crystal  method  remark  CBM of the second layer relative to the first layer [eV]
β-Al₀.₂₅In₀.₂₅Ga₁.₅O₃/β-(Al₀.₃₇₅Ga₀.₆₂₅)₂O₃ on a (010) β-Al₀.₅In₀.₅GaO₃ substrate  an ML model of a dielectric-dependent hybrid with spin–orbit coupling  this method failed a lab check  0.67
Ba₀.₅Ca₀.₅SnO₃/PbHfO₃ on a (001) LaScO₃ substrate  an ML model of a dielectric-dependent hybrid with spin–orbit coupling  this method failed a lab check  0.87
KTaO₃/LaScO₃ on a (001) SrZrO₃ substrate  an ML model of a dielectric-dependent hybrid with spin–orbit coupling  this method failed a lab check  2.43
Sr₀.₅Ca₀.₅TiO₃/PbHf₀.₂₅Ge₀.₇₅O₃ on a (001) CaHf₀.₂₅Sn₀.₇₅O₃ substrate  an ML model of a dielectric-dependent hybrid with spin–orbit coupling  this method failed a lab check  0.15